A (1 0 -2)-oriented surface of MgW$_3$O$_8$ (No. 10) was studied in ML-r2SCAN+U, where its ionization potential equals 5.18 eV.